CuSnO3 (Cc), Li substitutional on Sn / ML-r²SCAN with HSE06 band edges (remark: further charges may be stable) / transition level above valence band (0/-1): 0.9 eV